All values below are estimates from a machine-learned model of what the named method would give, not calculations or measurements. Some random noise has been added.

Checked the ML-estimated HSE binding energy of the complex for neutral pair from neutral constituents (isolated defects minus complex) for Cd on Y's site next to interstitial Ag in cubic Y2O3 (Ia-3) and got 5.4 eV.
Using ML-estimated HSE, we find that the binding energy (neutral defects, positive = bound) for Ba on Si's site next to Hf on Si's site in beta-Si3N4 (P63/m) is -0.9 eV.
For a system consisting of an added Pd atom on top of the layer with the Sb-on-Se substitution as its nearest neighbour in ML MoSe$_2$, the ML-estimated HSE neutral-state binding energy is 1.60 eV.
Checked the ML-estimated HSE binding energy of the complex (> 0 is attractive) for neutral defects for the complex formed by oxygen-site antimony and oxygen-site hydrogen (Sb$_{\mathrm{O}}$–H$_{\mathrm{O}}$) in tetragonal SnO and got about 0.4 eV.
With the ML-estimated HSE functional, the complex binding energy (neutral defects, > 0 is attractive) for the (Ni_i–Au_i) defect complex in CdTe (cadmium telluride) works out to 1.38 eV.
Within the ML-estimated HSE approximation, the complex binding energy (sum of the two neutral formation energies minus that of the neutral pair) for the first-neighbour pair formed by Li occupying one W site and the Bi_S substitutional defect in ML WS$_2$ takes the value 1.3 eV.
Question: For the C_O–Be_Sr pair in antiferrodistortive SrTiO3, what is the binding energy (positive if they attract) (between neutral defects) in ML-estimated HSE? Answer: about 0.3 eV.
With the ML-estimated HSE functional, the pair binding energy (> 0 is attractive) for neutral pair from neutral constituents for the complex formed by nickel in an interstitial position and boron in an interstitial position in carbon (C) (Fd$\bar{3}$m) works out to 3.84 eV.
The ML-estimated HSE prediction for the association energy (positive if bound) for neutral defects of Al on Sn's site next to N on O's site in rutile SnO2 (P42/mnm) is 0.3 eV.
For the H-F pair (H_i–F_i) in ceria (CeO2) (Fm-3m), ML-estimated HSE gives the binding energy (positive if they attract) (between neutral defects) as 3.0 eV.
